Properties predicted by machine learning (not first-principles results)

- WO3 (tungsten trioxide) (P2_1/c), (001) surface plane: ML-r2SCAN DFT-r2SCAN adsorption energy of atomic hydrogen -0.50 eV
- Ti11Mo5N15 (P4mm), neutral v_N defect, N-rich: ML-r2SCAN formation energy 0.78 eV
- Mg/Al2O3 interface: ML-r2SCAN (remark: a learned potential made the glass) work of separation with slabs frozen at the interface geometry 1.51 J/m2
- CaAgAu2Sn (I-4m2): ML-r2SCAN incompressibility 76 GPa